Approximate values from a learned model for possibly hypothetical materials (not first-principles results).

lead arsenite [No. 14], Al(As)
functional: an ML model of the study of a defect (r2SCAN+rVV10, against HSE06's band edges)
remark: further charges may be stable
defect's formation energy in mid-gap, under the growth that favours it: 1.7 eV

junction between KNbO₃ and BaₓPb₁₋ₓSnO₃ (x = 0.5), coherently strained to (001)-oriented SrZrO₃
functional: an ML model of a dielectric-dependent hybrid+SOC
remark: this method failed a lab check
electron barrier from the first layer into the second: 0.1 eV

Bi₃Rh/a-ZrO₂
functional: ML-DFT-r2SCAN
remark: a learned potential made the glass; this method failed a lab check
effective work function: 4.3 eV

amorphous Ta-doped PbO (24 cation % Ta)
functional: ML-DFT-r2SCAN
remark: a learned potential made the glass
static dielectric constant: 22

Li₃P(10-10) [P6₃/mmc] with a BaAg₅(10-10) [P6/mmm] overlayer
functional: ML-r2SCAN+rVV10
remark: this method failed a lab check
work of separation: 0.9 J/m²

Ga₆Ir₃Mg₄Rb₂Sn [No. 2]
functional: ML-DFT-r2SCAN
formation energy: -0.4 eV/atom

AlNb₂Ni₂ [No. 65]
functional: ML-DFT-r2SCAN
plasma frequency: 4.6 eV

Na₄O₈ScY₃ [No. 166]
functional: ML-DFT-HSE06
remark: without LO-TO splitting
highest zone-center phonon frequency: 565 cm-1

La₄Rh₃ deposited on F-terminated diamond(111)
functional: ML-DFT-r2SCAN
interface energy: -5.5 J/m²

a-Si₂₁.₅Ta₈.₃Hf₄.₉O₄₉N₁₆.₃
functional: ML-DFT-r2SCAN
remark: a learned potential made the glass
predicted gap with tail states: 2.7 eV

CGe₃NbSi₃Sr₃ [No. 111]
functional: ML-DFT-r2SCAN
plasma frequency: 3.5 eV

magnesium [No. 141], dilute limit of Zn doping
functional: ML-DFT-r2SCAN
heat of solution from its element: 0.0 eV

AlSr₃ [No. 176]
functional: ML-DFT-PBEsol
formation energy: -0.1 eV/atom

ZrCu5 on H-terminated diamond(110)
functional: ML-r2SCAN with HSE06 band edges
remark: this method failed a lab check
electron barrier: 4.8 eV

V(110) on Sn-ended CaSnO3(010) (orthorhombic perovskite structure)
functional: ML-r2SCAN+rVV10 with HSE06 band edges
electron barrier: 0.5 eV

As₄Ba₂₂S₅Sb₄Te₅ [No. 4]
functional: ML-r2SCAN and r2SCAN+rVV10
electronic permittivity: 6.8